Estimated by a model fitted to DFT

At the estimated HSE06 level, the complex formed by aluminum at a substitutional site and iron at an interstitial site in diamond-cubic Ge (remark: shallow levels aren't counted) shows a transition level above valence band (+1/0) of 0.04 eV.
According to ML-HSE06, Nb on Hf's site next to P on Si's site in HfSiO4 (I41/amd) (remark: shallow levels aren't counted) has a transition level above valence band (+2/+1) of 3.33 eV.
According to ML-estimated HSE06, the complex formed by a sulfur substitutional on oxygen and a silicon substitutional on oxygen in quartz-type GeO2 (remark: shallow levels aren't counted) has a transition level above valence band (0/-1) of 4.43 eV.
At the ML-estimated HSE06 level, the complex formed by a silver substitutional on zirconium and a lutetium substitutional on hafnium in ordered Hf0.5Zr0.5O2 (Pc) (ordered alloy) (remark: shallow levels aren't counted) shows a transition level above valence band (-3/-4) of 2.04 eV.
According to ML-HSE06, Fe on Al's site next to interstitial Cu in alpha-Al2O3 (R-3c) (remark: shallow levels aren't counted) has a transition level above valence band (+2/+1) of 2.63 eV.
According to ML-predicted HSE06, the complex formed by a sulfur substitutional on oxygen and carbon at an interstitial site in alpha-quartz SiO2 (P3221) (remark: shallow levels aren't counted) has a transition level above valence band (0/-1) of 5.71 eV.
At the ML-predicted HSE06 level, the complex formed by a scandium substitutional on magnesium and iron at an interstitial site in B1 MgO (remark: shallow levels aren't counted) shows a transition level above valence band (+3/+2) of 2.18 eV.
According to ML-estimated HSE06, the complex formed by an iron substitutional on gallium and a rhenium substitutional on gallium in zinc blende GaAs (remark: shallow levels aren't counted) has a transition level above valence band (0/-1) of 0.91 eV.
According to ML-estimated HSE06, the complex formed by a silver substitutional on carbon and sodium at an interstitial site in 4H-SiC (P63mc) (remark: shallow levels aren't counted) has a transition level above valence band (0/-1) of 1.72 eV.
According to ML-predicted HSE06, the complex formed by a sodium substitutional on indium and hydrogen at an interstitial site in InGaZnO4 (P2/m) (ordered alloy) (remark: shallow levels aren't counted) has a transition level above valence band (+1/0) of 0.27 eV.
According to ML-HSE06, the complex formed by a strontium substitutional on cadmium and nickel at an interstitial site in zinc blende CdTe (F-43m) (remark: shallow levels aren't counted) has a transition level above valence band (+1/0) of 0.54 eV.
According to ML-estimated HSE06, La on Y's site next to interstitial K in cubic Y2O3 (Ia-3) (remark: shallow levels aren't counted) has a transition level above valence band (0/-1) of 5.44 eV.